Estimates for ideal, clean interfaces

With ML-estimated r2SCAN+rVV10, we obtain for PbI2(0001) [4H polytype] on CsAgO(100) a work of interfacial separation of 0.16 J/m².

With ML-estimated r2SCAN+rVV10, we obtain for Ru(0001) on CaO(110) (rock salt structure) (remark: this method failed a lab check: a work of adhesion's change between two substrates) a work of separation (WoS) of 1.62 J/m².

With ML-estimated r2SCAN+rVV10, we obtain for CaGeN2(001) on AgCl(100) a work of interfacial separation of 1.09 J/m².

With ML-estimated r2SCAN+rVV10, we obtain for P4/mbm V3B2(110) on Pm-3m Ti3AlN(100) a work of interfacial separation of 4.21 J/m².

With ML-estimated r2SCAN+rVV10, we obtain for SiTe2(0001) on Ba3V2O8(0001) (remark: this method failed a lab check: work of separation) a work of interfacial separation of 0.29 J/m².

With ML-estimated r2SCAN+rVV10, we obtain for Ti3O(10-10) on TcP3(100) (remark: this method failed a lab check: work of separation) a work of interfacial separation of 3.39 J/m².

With ML-estimated r2SCAN+rVV10, we obtain for TaB(001) on CaSO4(001) (remark: this method failed a lab check: work of separation) a work of interfacial separation of 0.84 J/m².

Calculations on ScAl3(100) on NbIr3(100) with ML-estimated r2SCAN+rVV10 yield a work of interfacial separation of 6.56 J/m².